Estimated by a model fitted to DFT

When migration of interstitial bismuth in Al2O3 (R-3c) (corundum, charge +3) is calculated with surrogate r2SCAN, the migration barrier is 3.19 eV. We ran ML-HSE06 on N on O's site next to interstitial C in beta-Ga2O3 (C2/m) and found that its pair binding energy at total charge +1 is 2.16 eV. We ran ML-estimated HSE06 on Sn at a Hf site paired with a vacancy on the Hf site in hafnon (HfSiO4) (remark: shallow levels aren't counted) and found that its position of the +1/0 level above the VBM is 0.91 eV. We ran ML-estimated HSE06 on the Pd-on-Si substitution adjacent to Bi at a site normally held by Si in Si-I and found that its binding energy for Bi_Si(0) + Pd_Si(-1) → Bi_Si–Pd_Si(-1) is 0.79 eV. When one N atom in an interstitial position as a nearest neighbour of substitutional Cu on the Hf site in monoclinic HfO2 (P21/c) is calculated with estimated HSE06 (remark: shallow levels aren't counted), the energy of the 0/-1 transition above the valence band top is 2.49 eV. We ran ML-predicted HSE06 on tantalum on the gallium site beside silicon on the nitrogen site in wurtzite GaN and found that its binding energy (positive if they attract) (Si_N(0) + Ta_Ga(+2) → Si_N–Ta_Ga(+2)) is 0.48 eV. When a complex of N at a site normally held by Si and Ag on the C sublattice at nearest-neighbour separation in 3C-SiC is calculated with estimated HSE06, the binding energy (positive if they attract) (Ag_C(-1) + N_Si(+1) → Ag_C–N_Si(0)) is 3.02 eV. When Ag(i) carrying total charge 0 in diamond is calculated with estimated r2SCAN, the migration barrier is 1.78 eV.